All values below are estimates from a machine-learned model of what the named method would give, not calculations or measurements. Some random noise has been added.

For Pd at an interstitial site at the interface that SiGe(110) forms with Tl (remark: an idealized interface), estimated r2SCAN gives the segregation energy (minimum dopant energy over interface sites minus its energy within the semiconductor) as -1.5 eV.
The attachment energy (one extra neutral interstitial joining a neutral cluster, positive if bound) for the dopant-decorated vacancy SV in diamond cubic Si (Fd-3m) with Nb at an interstitial site attached, according to estimated HSE06, is 2.8 eV.
Method: estimated HSE06; property: complex binding energy (neutral pair from neutral constituents, positive means attraction); structure: the N(i)-H(i) associate in diamond-cubic Ge; value: 2.5 eV.
For MnP-structured NiGe(011) covered first with 12.6 atoms of Cr per square nanometre and then with Sb(0001) (remark: not checked against measurements), estimated r2SCAN gives the interfacial work of separation as 1.52 J/m^2.
